# Learned estimates of DFT results for known or invented materials (not simulated directly)

Mg2Te3O8(110) surface (C2/c, No. 15), from the bulk band edges; ML-r²SCAN+U; E_vac − E_VBM 6.55 eV
intermetallic MgAl6Ga3Ni2(114) surface (I4_1/amd, No. 141); ML-r2SCAN meta-GGA; E_surf 1.08 J/m²